Surrogate-model predictions

Q: What does surrogate r²SCAN+rVV10 give for a cubic Co2MnSi(110)/rhombohedral BaTiO3(11-20) stack (remark: this method failed a lab check: work of separation)?
A: The work of separation is 1.36 J/m^2.

Q: What does surrogate r²SCAN+rVV10 give for a fluorite ThO2(111)/rhombohedral YOF(0001) stack?
A: The work of separation is 1.37 J/m^2.

Task: estimate the surrogate r²SCAN+rVV10 result for a fcc Co(110)/tetragonal Cu2CdSiTe4(110) stack (remark: this method failed a lab check: work of separation).
Answer: work of separation 1.93 J/m^2

Q: What does surrogate r²SCAN+rVV10 give for a stannite Cu2CdGeTe4(001)/tetragonal CdZnTe2(100) [zincblende (110)] stack?
A: The work of separation is 0.36 J/m^2.